# Machine-learning estimates for materials that may not exist (not simulated directly)

| compound | space group | system | functional | result |
|---|---|---|---|---|
| monoclinic Ba3Pd3Pt | C2/m, No. 12 | (11-1) facet | ML-RPBE | RPBE Ead(CH3) 0.73 eV |
| orthorhombic Sr2AuN | Cmcm, No. 63 | interchange of one Au atom and one Sr atom, charge: 0 | ML-DFT-r2SCAN | formation energy of a close antisite pair 2.78 eV |